formula  space group  functional  estimated band gap [eV]
Cu2B2MgS3  No. 4  ML-hybrid DFT (HSE06)  1.58
C14H9F5N2O2  P21  ML-hybrid DFT (HSE06)  4.24